Estimates for ideal, clean interfaces

Calculations on cubic LuPd (100) on a ferroelectric orthorhombic ZrO₂ (100) substrate with ML-estimated r2SCAN+rVV10 (remark: this method failed a lab check: work of separation) yield an interfacial work of separation of 2.23 J/m2.
Calculations on P63/mcm Ti5Si3(10-10) on Fddd InOF(101) with ML-estimated r2SCAN+rVV10 (remark: this method failed a lab check: work of separation) yield an interfacial work of separation of 3.52 J/m2.
Calculations on cubic ScPt (110) on a trigonal CdAs₂O₆ (101̄2) substrate with ML-estimated r2SCAN+rVV10 (remark: this method failed a lab check: work of separation) yield an interfacial work of separation of 3.04 J/m2.
With ML-estimated r2SCAN+rVV10, we obtain for P-421c Pd4S(100) on P4mm BaTiO3(110) (remark: this method failed a lab check: work of separation) an interfacial work of separation of 1.25 J/m2.
Calculations on orthorhombic PtGe₂ (110) on a monoclinic Ba₂ZnO₃ (001) substrate with ML-estimated r2SCAN+rVV10 (remark: this method failed a lab check: work of separation) yield an interfacial work of separation of 1.06 J/m2.
Calculations on Pm-3m ZrRu(100) on I4/mcm BaTe2(112) with ML-estimated r2SCAN+rVV10 (remark: this method failed a lab check: work of separation) yield an interfacial work of separation of 2.28 J/m2.
With ML-estimated r2SCAN+rVV10, we obtain for trigonal Ti₃O (0001) on an orthorhombic BaSi₂O₅ (100) substrate (remark: this method failed a lab check: work of separation) an interfacial work of separation of 0.42 J/m2.
With ML-estimated r2SCAN+rVV10, we obtain for antifluorite Rh₂P (111) on a rhombohedral RbSmSe₂ (101̄4) substrate (remark: this method failed a lab check: work of separation) an interfacial work of separation of 0.97 J/m2.
With ML-estimated r2SCAN+rVV10, we obtain for hexagonal AlN (0001)B on a rhombohedral Ba₃Nb₂O₈ (0001) substrate an interfacial work of separation of 2.11 J/m2.
Calculations on orthorhombic ZrSi (010) on a tetragonal Ba₂ZnN₂ (001) substrate with ML-estimated r2SCAN+rVV10 (remark: this method failed a lab check: work of separation) yield an interfacial work of separation of 1.09 J/m2.
With ML-estimated r2SCAN+rVV10, we obtain for P42/mnm CrO2(101) on P-3m1 SrMg2As2(0001) (remark: this method failed a lab check: work of separation) an interfacial work of separation of 1.54 J/m2.
With ML-estimated r2SCAN+rVV10, we obtain for F-43m YPtSb(100) on P-4m2 CdZnTe2(100) [zincblende (110)] an interfacial work of separation of 0.82 J/m2.
Calculations on cubic Ge (100) on a chalcopyrite CuInTe₂ (001) substrate with ML-estimated r2SCAN+rVV10 yield an interfacial work of separation of 1.31 J/m2.
With ML-estimated r2SCAN+rVV10, we obtain for α-V₃S (100) on a bcc Mo (100) substrate an interfacial work of separation of 4.85 J/m2.
Calculations on P4/mmm NbIr(110) on C2/m Ga4GeO8(20-1) with ML-estimated r2SCAN+rVV10 (remark: this method failed a lab check: work of separation) yield an interfacial work of separation of 1.38 J/m2.
Calculations on cubic ZrRu (110) on a tetragonal WSi₂ (101) substrate with ML-estimated r2SCAN+rVV10 yield an interfacial work of separation of 3.93 J/m2.
Calculations on rhombohedral KErTe₂ (0001) on a tetragonal Ca₄As₂O (101) substrate with ML-estimated r2SCAN+rVV10 yield an interfacial work of separation of 0.85 J/m2.
With ML-estimated r2SCAN+rVV10, we obtain for Fm-3m Cu(110) on I4/mmm Li2CN2(100) (remark: this method failed a lab check: work of separation) an interfacial work of separation of 0.85 J/m2.
Calculations on B2 TbMg (100) on a cubic K₂O (110) substrate with ML-estimated r2SCAN+rVV10 (remark: this method failed a lab check: work of separation) yield an interfacial work of separation of 1.42 J/m2.
Calculations on hexagonal Re (0001) on a hexagonal Hf (101̄1) substrate with ML-estimated r2SCAN+rVV10 yield an interfacial work of separation of 4.99 J/m2.
With ML-estimated r2SCAN+rVV10, we obtain for hexagonal Ru (0001) on a tetragonal InBi (001) substrate an interfacial work of separation of 2.24 J/m2.
Calculations on kesterite Cu₂ZnSnS₄ (001) on a monoclinic ZnAs₂ (100) substrate with ML-estimated r2SCAN+rVV10 yield an interfacial work of separation of 0.9 J/m2.
With ML-estimated r2SCAN+rVV10, we obtain for tetragonal NbP (103) on a β′-TaRu (111) substrate an interfacial work of separation of 3.86 J/m2.
With ML-estimated r2SCAN+rVV10, we obtain for fcc Au (110) on a hexagonal Mg (0001) substrate an interfacial work of separation of 2.56 J/m2.